| Crystal | Space group | Functional | Result |
|---|---|---|---|
| Ba<sub>2</sub>Ga<sub>2</sub>Sn | C2/c | ML-r2SCAN, from the Fermi surface | mean plasma frequency 1.67 eV |
| MgZn<sub>2</sub>Al<sub>3</sub> | P6/mmm | ML-DFT (r2SCAN) | intraband plasma frequency 8.23 eV |